Predictions of a model fitted to DFT for possibly hypothetical materials:

Formula; Space group; Case; Functional; Result
SrPd₂Sn; P3̄c1; -; ML-r2SCAN; product of resistivity and mean free path 12.5 ×10⁻¹⁶ Ω m²
LaNi₃Pt₂; Cmmm; -; ML-r2SCAN; Re ε_r at 633 nm wavelength -6.2
Sn2SeTe; P21/m; at 300 K; ML-r²SCAN+rVV10; median relaxation time of heat-carrying phonons 6.4 ps
Ca₂Pd₁₂Ga₅; R3̄m; -; ML-r2SCAN; reflectance at a wavelength of 633 nm 58.8 %
Sc₄CuS₂; Cmmm; -; ML-r2SCAN; C66 64.7 GPa
Ag₅Au₃S₄; P1; -; ML-r2SCAN; E_coh with spin-orbit coupling 3.17 eV/atom
UAs2Te4; R-3m; -; ML-r²SCAN+rVV10; E 46.5 GPa
La₂PdGa₇; P4̄m2; -; ML-r2SCAN; interband part of Im ε(ω) at a photon energy of 0.5 eV 77